Machine-learning estimates, not calculations

Crystal & Symmetry & Case & Method & Remark & Result \\
\hline
MgO & Fm-3m & Be on Mg's site next to P on Mg's site & ML-estimated HSE06 & shallow levels aren't counted & (1+/1−) thermodynamic transition level above the valence band edge 5.15 eV \\
beta-Ga2O3 & C2/m & As on Ga's site next to Mo on Ga's site & ML-HSE06 & shallow levels aren't counted & (5+/4+) thermodynamic transition level above the valence band edge 0.7 eV \\
h-BN & P63/mmc & Na on B's site next to Si on N's site & estimated HSE06 & shallow levels aren't counted & (1−/3−) thermodynamic transition level below the conduction band edge 0.5 eV \\
4H-CSi & - & Li$_{\mathrm{i}}$–Li$_{\mathrm{i}}$ pair & ML-estimated HSE06 & - & binding energy E$_{b}$ (isolated defects minus complex) for neutral pair from neutral constituents 1.51 eV \\
β-N$_{4}$Si$_{3}$ & P6$_{3}$/m, hexagonal & B$_{\mathrm{Si}}$–C$_{\mathrm{Si}}$ pair & ML-predicted HSE06 & shallow levels aren't counted & (1−/2−) thermodynamic transition level above the valence band edge 4.54 eV \\
cubic BAs & F-43m & La on B's site next to N on As's site & ML-predicted HSE06 & - & binding energy E$_{b}$ (isolated defects minus complex) for (La$_{\mathrm{B}}$–N$_{\mathrm{As}}$)$^{×}$ formed from La$_{\mathrm{B}}^{×}$ + N$_{\mathrm{As}}^{×}$ 1.43 eV \\
cubic AsGa & - & Cl$_{\mathrm{As}}$–C$_{\mathrm{i}}$ pair & ML-predicted HSE06 & - & binding energy E$_{b}$ (isolated defects minus complex) for neutral pair from neutral constituents 1.59 eV \\
bixbyite In$_{2}$O$_{3}$ & - & Hf$_{\mathrm{In}}$–Y$_{\mathrm{In}}$ pair & estimated HSE06 & - & binding energy E$_{b}$ (isolated defects minus complex) for n-type limit, E$_{F}$ = E$_{c}$ 0.07 eV \\